Surrogate-model predictions

| Crystal | Space group | System | Theory | Remark | Transition level below conduction band (+1/0) [eV] |
|---|---|---|---|---|---|
| monoclinic ZrO₂ | #14 | complex of an iron substitutional on zirconium and a strontium substitutional on zirconium | ML-DFT-HSE06 | shallow levels aren't counted | 4.57 |